Machine-learning estimates, not calculations

[surrogate HSE06] wurtzite GaN (space group P63mc), germanium atom occupying a gallium site next to a Li_i interstitial: binding energy (attraction positive) for Ge_Ga(+1) + Li_i(+1) + 2 e⁻ → Ge_Ga–Li_i(0) = -0.47 eV
[estimated HSE06] Si-I, Se_Si substitutional defect immediately neighbouring an interstitial Fe atom: complex binding energy with E_F at mid-gap = 0.26 eV
[ML-estimated HSE06] beta-Si3N4, La atom occupying a Si site beside Hf replacing a Si atom: binding energy at E_F = the valence band's top = 0.51 eV
[estimated HSE06] C (space group Fd-3m), substitutional O on the C site with an extra Li atom between lattice sites as its nearest neighbour: fixed-charge binding energy for O_C(+1) + Li_i(+1) → O_C–Li_i(+2) = 0.23 eV
[ML-estimated HSE06] SiGe, ordered as zinc blende (the real alloy is random), nearest-neighbor pair of interstitial potassium and antimony at a silicon site: binding energy in the neutral charge state = 0.03 eV
[estimated HSE06] α-quartz SiO2, single Sc atom replacing Si as a nearest neighbour of a single Cu interstitial: binding energy (positive if they attract) (Sc_Si(-1) + Cu_i(-1) → Sc_Si–Cu_i(-2)) = -0.11 eV
[ML-estimated HSE06] monoclinic HfO2, Nb substituting for Hf next to an extra, interstitial F atom: binding energy when E_F lies at the host's own trapped hole's level = -0.43 eV
[estimated HSE06] HfZrO4 (space group Pc), beryllium at a hafnium site next to gallium on the zirconium site, an ordered alloy: equilibrium binding energy at the conduction band's bottom = -0.28 eV
[ML-HSE06] zinc-blende GaAs, first-neighbour pair formed by Ga substituting for As and substitutional La on the Ga site: binding energy for Ga_As(+1) + La_Ga(0) → Ga_As–La_Ga(+1) = 0.48 eV
[estimated HSE06] 2H-WS2 (space group P63/mmc), oxygen substituting for sulfur beside arsenic on the tungsten site: association energy for As_W(0) + O_S(0) → As_W–O_S(0) = 0.04 eV
[ML-estimated HSE06] wurtzite ZnO, C_O-Nb_Zn pair: binding energy with the Fermi level at the conduction band's bottom = 1.61 eV
[ML-HSE06] bixbyite Y2O3, W_Y substitution paired with Zn on the Y site: binding energy (positive if they attract) (between neutral defects) = 4.02 eV
[surrogate HSE06] monoclinic ZrO2, Ca occupying one Zr site next to the K_i defect: neutral-state association energy = 4.02 eV
[ML-HSE06] 2H-MoS2 (space group P63/mmc), Ca_Mo-Cl_S complex: complex binding energy for total charge 0 = 1.29 eV
[estimated HSE06] α-Al2O3, Mg occupying one Al site immediately neighbouring Cu on the Al sublattice: binding energy (positive if they attract) (between neutral defects) = 0.58 eV
[ML-HSE06] BN (space group F-43m), Ni at a site normally held by B directly beside the Ge_B substitutional defect: fixed-charge binding energy (q = 0) = 0.64 eV